ML-r²SCAN+rVV10 with HSE06 band edges predicts that 1L GaSe/NiSi₂(111) (remark: this method failed a lab check) has an electron Schottky barrier of 1.20 eV. ML-r2SCAN gives Ga₄InY₃ZnSiO₁₅ [C2] an incompressibility of 150 GPa. an ML model of a dielectric-dependent hybrid with spin–orbit coupling gives the β-Al₀.₅In₀.₂₅Ga₁.₂₅O₃/β-Ga₀.₇₅Al₁.₂₅O₃ heterojunction, pseudomorphic on β-Ga₂O₃(2̄01) (remark: this method failed a lab check) a valence band offset (β-Al₀.₅In₀.₂₅Ga₁.₂₅O₃ relative to β-Al₁.₂₅Ga₀.₇₅O₃) of 0.43 eV. ML-r²SCAN+rVV10 with HSE06 band edges gives the TiCoSb(110) (F4̄3m)/Cu₃TaS₄(110) (P4̄3m) heterojunction a valence band offset (TiCoSb relative to Cu₃TaS₄) of 0.88 eV. ML-r2SCAN gives Al₂La₂Si [Cmcm] a free-carrier plasma frequency of 2.58 eV. ML-RPBE gives a (001) slab of Ta₂S [C2/m] a RPBE ΔE_ads(*N) of -0.55 eV. ML-HSE06 gives RuCu₂TlBr₈ [R3̄] an estimated E_gap of 0.42 eV. ML-BEEF-vdW, on RPBE's structures gives a (013) slab of WTa₇P₁₆ [F222] an energy of adsorption E_ad of hydrogen at the BEEF-vdW level of -0.24 eV. ML-r²SCAN+rVV10 predicts that 1L HfSe₂/Y(101̄0) has an ideal work of separation (unrelaxed) of 2.08 J/m². ML-r2SCAN predicts that Li7SbSe2 [Imm2] has a ΔH_f of -1.10 eV per atom. ML-r2SCAN predicts that a crystalline BeWC₂ electrode on amorphous HfO₂ (remark: a learned potential made the glass; this method failed a lab check) has an effective work function (EWF) of 4.40 eV. ML-RPBE gives a (101̄1) slab of Y₈Os₃ [R3̄] a ΔE_ads(OH) at the RPBE level of -2.17 eV. ML-r²SCAN+rVV10 gives Fm-3m TiC(100) on Fm-3m SrTe(100) (remark: this method failed a lab check) an interfacial work of separation of 0.56 J/m². ML-r²SCAN+D3 gives gallium-antimony-sulfur glass (9 at.% Ga, 25 at.% Sb and 66 at.% S) (remark: a learned potential made the glass) an estimated E_gap (excl. tail states) of 1.53 eV. ML-r2SCAN gives PuInK₂O₆ [Fm3̄m] a m_h* of 2.89 m_0. ML-r2SCAN predicts that molybdenum-germanium-boron glass (41 at.% Mo, 9 at.% Ge and 50 at.% B) (remark: a learned potential made the glass) has a formation energy per atom of -0.03 eV per atom.